Calculated results with some random noise added

According to approximate HSE06, a defect pair of substitutional C on the O site and substitutional F on the O site in c-indium(III) oxide has a binding energy of the complex (positive means attraction) for neutral defects of -0.45 eV.